non-crystalline Y0.49Al0.32Si0.19Ox
functional: ML-r2SCAN with HSE06's shift
remark: a learned potential made the glass; this method failed a lab check
predicted Tauc-plot optical bandgap: 5.91 eV

largely disordered Hf3Al on amorphous Al2O3
functional: ML-DFT (r2SCAN)
remark: a learned potential made the glass; this method failed a lab check
Φm,eff: 3.62 eV